Machine-learning estimates, not calculations

With ML-predicted HSE06, we obtain for diffusion of interstitial Au in BN (boron nitride) [F-43m] (zinc-blende, 1+ charge state) a migration barrier of 1.33 eV.

Calculations on a vacancy of Ge next to interstitial Ni in α-quartz GeO2 [P3121] with surrogate HSE06 yield a binding energy of the complex (positive = bound) for (Va_Ge-Ni_i)^2- formed from Va_Ge^2- + Ni_i^0 of 3.73 eV.

Calculations on a Li_Zn-Hf_Ga pair in InGaZnO4 (IGZO) [P2/m] (an ordered alloy) with surrogate HSE06 yield a binding energy of the complex (positive = bound) for Fermi level at the valence band maximum of -0.04 eV.

Calculations on a N_As-F_As pair in zinc-blende gallium(III) arsenide [F-43m] with surrogate HSE06 (remark: shallow levels aren't counted) yield a transition level ε(+/0) measured from the VBM of 0.67 eV.

With estimated HSE06, we obtain for a Fe_i-Co_i pair in baddeleyite (zirconium dioxide) a binding energy of the complex (positive = bound) for Fermi level at the conduction band minimum of 0.34 eV.

Calculations on a W_Hf-Lu_Hf pair in HfO2 (hafnia) [Pca2_1] with estimated HSE06 (remark: shallow levels aren't counted) yield a transition level ε(5-/7-) measured from the VBM of 5.9 eV.

Calculations on F on As's site next to Sr on B's site in cubic BAs [F-43m] with ML-HSE06 yield a binding energy of the complex (positive = bound) for neutral pair from neutral constituents of 3.11 eV.

With estimated HSE06, we obtain for La on In's site next to interstitial F in bixbyite In2O3 [Ia-3] (remark: shallow levels aren't counted) a transition level ε(0/-) measured from the VBM of 0.99 eV.

With ML-HSE06, we obtain for Co on Ge's site next to interstitial C in diamond-cubic Ge [Fd-3m] a binding energy of the complex (positive = bound) for (Co_Ge-C_i)^- formed from Co_Ge^- + C_i^0 of 1.08 eV.

With ML-predicted HSE06, we obtain for diffusion of interstitial Al in InP (indium(III) phosphide) [F-43m] (zinc-blende, 1+ charge state) a migration barrier of 1.23 eV.

Calculations on a vacancy of O next to interstitial Zn in wurtzite ZnO [P63mc] with ML-predicted HSE06 (remark: shallow levels aren't counted) yield a transition level ε(4+/2+) measured from the VBM of 0.42 eV.

With ML-r2SCAN, we obtain for diffusion of interstitial Li in ordered In0.5Ga0.5As [P-4m2] (ordered zinc-blende, 1+ charge state) a migration barrier of 0.48 eV.

With surrogate HSE06, we obtain for a Re_W-As_Se pair in 2H-tungsten diselenide a binding energy of the complex (positive = bound) for (As_Se-Re_W)^0 formed from As_Se^- + Re_W^+ of 0.56 eV.

Calculations on C on N's site next to Sn on Al's site in wurtzite AlN [P63mc] with surrogate HSE06 yield a binding energy of the complex (positive = bound) for neutral pair from neutral constituents of 4.42 eV.

With surrogate r2SCAN, we obtain for Be migration by the interstitial mechanism in GaP [F-43m] (zinc-blende, charge +2) a migration barrier of 0.82 eV.

Calculations on vacancy-mediated Nb diffusion on the Be sublattice in BeO (beryllia) [P6_3mc] (wurtzite, 1+ charge state) with ML-estimated HSE06 yield a migration barrier of 2.68 eV.